# Estimates from a network trained on simulations for known or invented materials (not calculations)

Q: What does ML-r²SCAN+U give for MnMo2WO8 (space group Cmmm)?
A: The energy offset ΔE to the next same-spin valence band is 0.260 eV.

Task: estimate the ML-r²SCAN result for rhombohedral Sr$_{24}$Nb$_{15}$SbO$_{64}$ (space group #160).
Answer: Fröhlich electron-phonon coupling parameter for holes 9.5

Q: What does ML-r²SCAN give for trigonal Y$_{16}$Ti$_{20}$V$_3$Ir$_{15}$ (space group #157)?
A: The reflectance (λ = 650 nm) is 52.1 %.

Task: estimate the ML-r²SCAN result for hexagonal Y$_3$PdIn$_2$Al$_3$ (space group #189).
Answer: imaginary part of the dielectric constant due to interband transitions at 1 eV 29.1

Q: What does ML-r²SCAN give for Pd4Rh2Ta3 (space group C2/m)?
A: The imaginary part of the dielectric constant due to interband transitions at 2 eV is 25.2.

Task: estimate the ML-r²SCAN+U+rVV10 result for orthorhombic FeN$_2$F$_5$ (space group #71).
Answer: Θ$_D$ from the first moment of the phonon DOS 675 K

Task: estimate the ML-r²SCAN result for trigonal Mo$_5$Mn (space group #150).
Answer: highest spin moment in any atom-centred sphere 3.25 Bohr magnetons

Task: estimate the ML-r²SCAN+rVV10 result for orthorhombic Ba$_2$SbZn$_2$ (space group #72).
Answer: 400–700 nm absorption cross section per volume of a sphere in water in the small-particle limit 16.5 μm²/μm³

Q: What does ML-r²SCAN+rVV10 with HSE06 band edges give for Ir$_2$P(100)/InGaO$_3$(0001) (remark: this method failed a lab check)?
A: The φ$_{Bp}$ is 2.89 eV.

Task: estimate the ML-r²SCAN result for Zr2RhB6 (space group Pbam).
Answer: lightness (L*) 74.5

Task: estimate the ML-r²SCAN+rVV10 shifted to the HSE06 gap result for TlYMgS3 (space group Cmcm).
Answer: direct optical absorption coefficient α at λ = 589 nm 0.0 per μm

Q: What does ML-r²SCAN give for LiNdO2 (space group P21/c)?
A: The v$_l$ is 5.71 km s⁻¹.

Q: What does ML-r²SCAN give for orthorhombic ordered Ba$_{0.75}$Ca$_{0.25}$Te (space group #65)?
A: The predicted derivative of the band gap with respect to ln V is 2.16 eV.

Task: estimate the ML-r²SCAN result for cubic NiSe(CN)$_6$ (space group #225) (at 300 K).
Answer: C$_V$ per unit volume 1.41 MJ/(m³ K)

Task: estimate the ML-r²SCAN result for orthorhombic TiNiRhCu (space group #47).
Answer: imaginary part of the dielectric constant due to interband transitions at 1.25 eV 36.3

Task: estimate the ML-r²SCAN result for CuGa2CrN4 (space group P-3m1).
Answer: density ρ 6.10 g/cm^3